Machine-learning estimates for known or invented materials:

- crystalline HfLu/amorphous ZrO2: ML-DFT-r2SCAN (remark: a learned potential made the glass) unrelaxed work of adhesion 5.1 J/m^2
- BaHgSe2 [No. 205]: ML-DD-r2SCANH with spin-orbit coupling predicted bandgap 2.9 eV
- cubic NdZn(110)/cubic GaP(110) Schottky contact, fit 2: ML-r2SCAN+rVV10 with HSE06 band edges (remark: this method failed a lab check; 4f levels left out) n-type SBH 1.1 eV
- C24H22ClPO3 [No. 1]: ML-r2SCAN+rVV10 predicted bandgap 3.4 eV
- BaHfN2 [No. 166], (11-23) surface plane: ML-DFT-r2SCAN E_vac − E_VBM 2.2 eV
- SrSmGaO4 [No. 33], (010) surface plane, from the bulk band edges: ML-DFT-HSE06 (remark: 4f levels left out) E_vac − E_VBM 6.3 eV
- Zr2SiO6 [P42/mnm]: ML-DFT-HSE06 heat of formation -3.2 eV per atom
- TiCoSi5 [P4/mmm]: ML-DFT-r2SCAN bulk resistivity at room temperature 23 μΩ·cm
- SbOBr [C2/m]: ML-DFT-r2SCAN predicted bandgap 2.5 eV
- Cs7RbI4Br3F [No. 194]: ML-r2SCAN+rVV10 electron effective mass m* 0.4 m_0
- Ge2B2O7 [No. 5], (010) surface plane, from the bulk band edges: ML-DFT-HSE06 E_vac − E_VBM 9.7 eV
- Fe3Ni4Ge [P-43m]: ML-DFT-r2SCAN bulk elastic modulus 189 GPa
- Au contact on Ga2AsP(110): ML-DFT-r2SCAN areal energy density of the interface 0.6 J/m^2
- VSi2 contact on Ga2AsP(110): ML-DFT-r2SCAN areal energy density of the interface 1.6 J/m^2
- Rb2NaIrO6 [No. 2]: ML-DFT-r2SCAN static dielectric constant κ 10
- Al2SnO4 [No. 91]: ML-DFT-r2SCAN high-frequency dielectric constant ε∞ (r2SCAN) 3.8
- single-layer WSe2 in contact with Y(0001): ML-r2SCAN+rVV10 rigid work of separation 1.8 J/m^2
- NbAl2 [No. 63], (010) surface plane: ML-DFT-r2SCAN work function 4.2 eV
- amorphous Pb38Te55Se7: ML-r2SCAN with HSE06's shift (remark: a learned potential made the glass; this method failed a lab check) predicted Tauc gap 0.8 eV
- amorphous hafnium lanthanum zirconium oxide (Hf0.43La0.34Zr0.23O1.83): ML-r2SCAN+rVV10 (remark: a learned potential made the glass) density ρ 7.4 g/cc
- Cr9Si2O15(CCs3)2(BO3) [No. 147], (11-21) surface plane: ML-r2SCAN+U+rVV10 E_vac − E_VBM 3.1 eV
- KSrBiSeO6 [No. 33], (110) surface plane: ML-DFT-r2SCAN E_vac − E_VBM 5.1 eV
- single-layer arsenene in contact with Ti(11-20): ML-r2SCAN+rVV10 with HSE06 band edges (remark: this method failed a lab check) n-type SBH 1.4 eV
- BaZnPt5 [No. 59]: ML-DFT-r2SCAN plasma frequency 3.5 eV
- MnSeO3 [Cmce]: ML-DFT-r2SCAN (remark: without LO-TO splitting) highest Γ-point phonon frequency 832 cm^-1
- CsH2PO4 [No. 14], H_P defect, in the growth that favours it most: ML-r2SCAN with HSE06 band edges (remark: further charges may be stable) defect formation energy at mid-gap 2.5 eV
- BaLaPu4Pt2 [Amm2]: ML-DFT-r2SCAN shear modulus 18 GPa
- AgAuGa2Te4 [No. 121]: ML-DFT-HSE06 predicted bandgap 0.3 eV
- Si0.75Ge0.25/Si0.6875Ge0.3125 on Si0.75Ge0.25(001): ML-HSE06 + spin-orbit coupling (remark: this method failed a lab check) electron barrier from Si0.75Ge0.25 into Si0.6875Ge0.3125 0.0 eV
- crystalline Hf3TiC4/amorphous ZrO2, interfacial oxygen 4.5 nm⁻²: ML-DFT-r2SCAN (remark: a learned potential made the glass) unrelaxed work of adhesion 4.3 J/m^2
- amorphous La50Ge26Hf24 oxide: ML-r2SCAN with HSE06's shift (remark: a learned potential made the glass; this method failed a lab check) predicted Tauc gap 5.3 eV
- LaS contact on β-Ga2O3(001): ML-r2SCAN with HSE06 band edges (remark: this method failed a lab check) n-type SBH 0.0 eV